{"compound": "Zr3Pt4P3", "space_group": "Pnma", "method": "ML-DFT (r2SCAN)", "states at Fermi level [per eV per atom]": 0.432}
{"compound": "AlVSr₂", "space_group": "#20", "method": "ML-DFT (r2SCAN)", "cohesive energy [eV/atom]": 2.94}
{"compound": "TcPd₈Se₁₅", "space_group": "#1", "method": "ML-r²SCAN+rVV10", "interband ε2 (5 eV)": 4.79}
{"compound": "AlKRb₂F₆", "space_group": "#14", "method": "ML-DFT (r2SCAN)", "hole density of states mass [m_e]": 30.2}